Estimates for ideal, clean interfaces

| Formula | Functional | Remark | Separation work [J m⁻²] |
|---|---|---|---|
| bct Pa(110) covered by orthorhombic Ta3S2(010) | estimated r2SCAN+rVV10 | - | 2.35 |
| P63/mcm Zr5Si3(0001) on Pnma BiF3(101) | estimated r2SCAN+rVV10 | this method failed a lab check: work of separation | 3.11 |
| P63/m Nb3S4(10-10) on Pnnm Ti2Se(110) | estimated r2SCAN+rVV10 | - | 2.77 |
| orthorhombic CsCuO(110) covered by 1:2 ordered perovskite Ba3MgNb2O9(0001) | estimated r2SCAN+rVV10 | - | 1.03 |